Formula & Symmetry & System & Method & Remark & Transition level above valence band (0/-1) [eV] \\
\hline
RbNi$_{2}$Te$_{3}$ & No. 14 & N$_{Te}$ & ML-HSE06 & further charges may be stable & 0.51 \\